ML estimates for known or invented materials

Calculations on the (30-1) surface plane of monoclinic ordered Zn0.6Hg0.4S (C2) with ML-r²SCAN yield an ionization energy of 6.12 eV.

Calculations on the (100) surface of Ba4Cu2TaSbO11F (Cmc21) with ML-r²SCAN yield an ionization energy of 5.09 eV.

With ML-r2SCAN+rVV10, we obtain for the (112) surface plane of triclinic In4SiCS6 (P-1) an ionization energy of 5.99 eV.

Calculations on the (100) surface of NaBC (P21) with ML-r2SCAN+rVV10 yield an ionization energy of 2.10 eV.

Calculations on the (100) surface plane of cubic TaMn3Po4 (P-43m) with ML-r2SCAN+rVV10 yield an ionization energy of 4.43 eV.

Calculations on the (010) surface plane of monoclinic Sr3UO6 (P21/c) with ML-r2SCAN+U yield an ionization energy of 5.23 eV.

With ML-r²SCAN, we obtain for the (10-12) surface plane of trigonal BaPuTiO6 (P-31c) an ionization energy of 5.64 eV.

Calculations on the (11-1) surface plane of monoclinic RaSr2(O2)3 (C2/m) with ML-r2SCAN+U yield an ionization energy of 4.24 eV.